Estimated by a model fitted to DFT

surrogate r²SCAN+rVV10 gives tetragonal CuBSe2(110) on orthorhombic Sr3Sn2O7(100) a work of separation of 0.37 J/m².
surrogate r²SCAN+rVV10 gives cubic LaZn(110) on cubic LuMg(111) a work of separation of 1.87 J/m².
surrogate r²SCAN+rVV10 gives HfO2(010) [Pbca] on orthorhombic AlGaN2(100) [wurtzite (11-20)] a work of separation of 4.63 J/m².
surrogate r²SCAN+rVV10 predicts that delafossite PtCoO2(0001) on fcc Ni(110) has a work of separation of 5.56 J/m².
surrogate r²SCAN+rVV10 gives fcc Ag(110) on cubic ScAl3(100) a work of separation of 2.16 J/m².
surrogate r²SCAN+rVV10 predicts that AgMg(110) on Mo2N(101) (anti-anatase structure) (remark: this method has passed no lab check, and failed one on pairs that react) has a work of separation of 2.72 J/m².
surrogate r²SCAN+rVV10 gives fcc Cu(110) on columbite MgNb2O6(100) (remark: this method failed a lab check: work of separation) a work of separation of 1.24 J/m².
surrogate r²SCAN+rVV10 predicts that hexagonal La(0001) on tetragonal Zr2Si(101) has a work of separation of 2.55 J/m².
surrogate r²SCAN+rVV10 gives CsCl-type LiTl(100) on tetragonal TiH2(112) a work of separation of 1.32 J/m².
surrogate r²SCAN+rVV10 predicts that tetragonal Ir3Si(110) on body-centered tetragonal In(001) has a work of separation of 3.6 J/m².
surrogate r²SCAN+rVV10 gives P-3m1 Sm2O2S(0001) on C2/m Y2Si2O7(110) a work of separation of 1.75 J/m².
surrogate r²SCAN+rVV10 predicts that orthorhombic FeAl3Si2(001) on rhombohedral Y2C(0001) has a work of separation of 2.69 J/m².
surrogate r²SCAN+rVV10 predicts that hexagonal MgB2(10-11) on cubic CaSe(100) (remark: this method failed a lab check: work of separation) has a work of separation of 0.69 J/m².
surrogate r²SCAN+rVV10 gives WC-type ZrTe(10-10) on orthorhombic Gd3NbO7(010) (remark: this method failed a lab check: work of separation) a work of separation of 0.83 J/m².
surrogate r²SCAN+rVV10 gives orthorhombic CaAg(111) on fcc Th(100) a work of separation of 1.41 J/m².
surrogate r²SCAN+rVV10 gives bcc Ta(110) on tetragonal Cr5B3(101) a work of separation of 5.79 J/m².
surrogate r²SCAN+rVV10 gives cubic Fe(111) on monoclinic Ni3Sn4(001) a work of separation of 3.12 J/m².
surrogate r²SCAN+rVV10 predicts that orthorhombic YBO3(100) on tetragonal HgCdTe2(112) [zincblende (110)] has a work of separation of 0.68 J/m².
surrogate r²SCAN+rVV10 gives hexagonal MnAs(10-10) on cubic SrS(100) (remark: this method failed a lab check: work of separation) a work of separation of 0.44 J/m².
surrogate r²SCAN+rVV10 gives F-43m YNiSb(110) on R-3m KLaO2(0001) a work of separation of 0.5 J/m².
surrogate r²SCAN+rVV10 gives bcc Na(110) on orthorhombic MgB7(010) (remark: this method failed a lab check: work of separation) a work of separation of 1.33 J/m².
surrogate r²SCAN+rVV10 gives hexagonal Ti2AlC(0001) on orthorhombic YCuS2(100) (remark: this method failed a lab check: work of separation) a work of separation of 2.2 J/m².
surrogate r²SCAN+rVV10 gives a film of Pd(001) on MgWO4(010) (remark: this method failed a lab check: a work of adhesion's change between two substrates) a work of separation of 0.83 J/m².
surrogate r²SCAN+rVV10 predicts that tetragonal CoPt(101) on rhombohedral GeTe(11-20) (remark: this method failed a lab check: work of separation) has a work of separation of 1.97 J/m².
surrogate r²SCAN+rVV10 gives hexagonal Mg(10-10) on tetragonal Ir3Si(101) a work of separation of 3.46 J/m².
surrogate r²SCAN+rVV10 gives hexagonal V2AlC(0001) on tetragonal LiOH(001) (remark: this method failed a lab check: work of separation) a work of separation of 0.6 J/m².
surrogate r²SCAN+rVV10 gives Pnma MoO3(100) on P21/c NdSe2(100) a work of separation of 0.57 J/m².
surrogate r²SCAN+rVV10 predicts that I4/mcm W2B(211) on P-6m2 WC(10-10) has a work of separation of 5.38 J/m².
surrogate r²SCAN+rVV10 predicts that I4/mmm Mn2Au(001) on Pm-3m SmRh(111) has a work of separation of 3.21 J/m².
surrogate r²SCAN+rVV10 predicts that cubic Mo3Ga(100) on hexagonal Hf(10-10) has a work of separation of 5 J/m².
surrogate r²SCAN+rVV10 predicts that a film of K(110) on Mo2N(001) (remark: this method has passed no lab check, and failed one on pairs that react) has a work of separation of 0.82 J/m².
surrogate r²SCAN+rVV10 predicts that orthorhombic PtSi(101) on monoclinic TaAs2(20-1) has a work of separation of 2.1 J/m².